# Predictions of a model fitted to DFT for known or invented materials (not simulated directly)

Ba₃Sr₅Sn₂Se₄S₆O₄₀ (space group P-1)
functional: ML-r2SCAN
hole mass: 17.8 m_e